README: all listed values are machine-learned estimates of what the stated method would give and should not be cited as calculations or measurements. Some random noise has been added.

For Sn(100) on C-ended WC(0001) (tungsten carbide structure) with C at a coverage of 1.15 ML where the two meet (remark: not checked against measurements), ML-r2SCAN gives the work of adhesion (energy per area to part the interface into relaxed surfaces, leaving the impurity where the energy is lower) as 0.22 J/m2.
ML-r2SCAN puts the interfacial work of separation (both surfaces relaxed, impurity retained by the one that binds it more strongly) for the Ag(111)/Sr-ended orthorhombic perovskite-type SrHfO3(010) stack with H at 2/3 monolayer coverage between the layers (remark: not checked against measurements) at 0.71 J/m2.
Using ML-r2SCAN+rVV10, we find that the interfacial work of separation (both surfaces relaxed, impurity retained by the one that binds it more strongly) for a layer of Au(001) on a substrate of rutile-type ZnF2(110) with 0.17 ML of H sandwiched between them (remark: this method failed a lab check: a work of adhesion's change between two substrates) is 0.4 J/m2.
For a system consisting of the CuPd(110)-on-Sr-ended cubic perovskite-type SrVO3(001) interface carrying 1.2e15 atoms/cm² of Cl (remark: not checked against measurements), the ML-r2SCAN relaxed work of separation (cost per unit area of detaching the film, with the impurity on the more favourable face) is 1.16 J/m2.
The ML-r2SCAN functional places the film-substrate work of separation (including relaxation, with the impurity remaining on the surface where it is more stable) for Ag(111) deposited over 1.1e15 atoms/cm² of S on B-ended TiB2(0001) (aluminium diboride structure) (remark: not checked against measurements) at 0.38 J/m2.
Method: ML-r2SCAN+rVV10; property: separation energy per unit area (after relaxation, impurity kept on the side that minimizes the energy); structure: Pt(111) on Al2SiO5(001) (andalusite structure) with 4.9 atoms of S per square nanometre between them (remark: this method failed a lab check: a work of adhesion's change between two substrates); value: 0.7 J/m².
Using ML-r2SCAN, we find that the relaxed work of separation (impurity left on the energetically preferred surface) for a layer of TiN(001) on a substrate of MnP-type NiGe(111) with an amount of Mn equivalent to 1/4 ML sandwiched between them (remark: not checked against measurements) is about 2.2 J/m².
Checked the ML-r2SCAN+rVV10 impurity-modified work of separation for the NiAl(110)/rutile-type MgF2(100) boundary decorated with Mn at a coverage of 0.21 ML (remark: this method failed a lab check: a work of adhesion's change between two substrates) and got about 0.7 J/m2.
